# Surrogate-model predictions for real and hypothetical materials (not simulated directly)

interface of β-(AlxGa1−x)2O3 (x = 0.75) with β-AlInxGa1−xO3 (x = 0.5), coherently strained to (−201)-oriented β-Al0.75Ga1.25O3 | an ML model of a dielectric-dependent hybrid+SOC (remark: this method failed a lab check) | valence band offset Ev(first layer) − Ev(second layer): -0.70 eV